Machine-learning estimates, not calculations

## orthorhombic HfO2 (hafnium oxide) in Pca2_1, No. 29, Ti-Nb pair (Ti_Hf–Nb_Hf)
ML-predicted HSE06 results
remark: shallow levels aren't counted
ε(-/0) − Ev: 3.99 eV

## wurtzite AlN in P63mc, Fe on Al's site next to a vacancy of Al
ML-HSE06 results
remark: shallow levels aren't counted
ε(2-/-) − Ev: 2.38 eV

## diamond cubic silicon, Mn-In pair (Mn_i–In_Si)
ML-predicted HSE06 results
remark: shallow levels aren't counted
ε(0/+) − Ev: 0.84 eV

## 3C-SiC in F-43m, Ni on C's site next to P on Si's site
estimated HSE06 results
remark: shallow levels aren't counted
ε(-/0) − Ev: 1.64 eV

## alpha-alumina, Be-Hf pair (Be_i–Hf_Al)
ML-HSE06 results
remark: shallow levels aren't counted
ε(+/3+) − Ev: 4.84 eV